La2Zr2Ge4H2Pd2Rh3 (Pm); ML-r²SCAN; predicted band gap 0.00 eV
La5PtZn4 (P4/mmm), (104) facet; ML-r²SCAN; surface energy 0.88 J/m2